AuCoSi2 (P4/nmm), neutral missing Si atom, silicon-rich environment | ML-r2SCAN meta-GGA | unrelaxed formation energy: 1.25 eV